Estimates, from a fitted model

Columns: ML-estimated fundamental gap [eV]; ML-estimated melting point T_m [K]; ML-estimated highest zone-center phonon frequency [cm-1]; ML-estimated volume per atom [Å³]
O<sub>8</sub>SiTi<sub>3</sub> | 3.35 1841 970 11.09
Zn<sub>1.007</sub>Sb<sub>0.0441</sub>As<sub>0.0049</sub>S<sub>0.945</sub> (space group F-43m) | 3.15 1789 310 20.1
K2TeF6 | 5.03 778 550 16.57
CdH<sub>4</sub>Sb<sub>3</sub>C<sub>3</sub>BrO (space group P2<sub>1</sub>/c) | 2.01 590 2500 18.32
Se<sub>0.88</sub>Te<sub>0.12</sub> | 1.60 553 230 27.4
Ba<sub>0.26</sub>Sr<sub>0.74</sub>O | 4.82 2387 320 18.07
Ta0.06V0.94Se (space group P-6m2) | 0.76 1981 290 16.86
Li<sub>2</sub>TeW<sub>0.9</sub>Se<sub>0.1</sub>O<sub>6</sub> | 4.04 1010 960 12.43
Tl<sub>1.1</sub>V<sub>20.9</sub>F<sub>14</sub> | 0.81 1561 480 12.55
K<sub>2.25</sub>Rb<sub>0.75</sub>Bi<sub>2</sub>V<sub>3</sub>O<sub>12</sub> | 2.60 1105 920 16.55
HgPb<sub>2</sub>S<sub>5</sub> (space group Pnma) | 1.45 882 380 24.5
Li<sub>2</sub>MnS<sub>4</sub>SeY<sub>2</sub> | 2.35 1524 370 21.2
Al<sub>2</sub>Hg<sub>4</sub>Te<sub>8</sub>Zn | 1.08 1000 330 31.2
Cs0.4Rb0.6SnI3 | 1.45 665 110 43.7
K<sub>1.96</sub>Na<sub>0.04</sub>Se<sub>3</sub> (space group Cmc2<sub>1</sub>) | 1.59 664 260 31.0
Mg0.75Be0.25SO4 | 8.28 1096 1300 11.92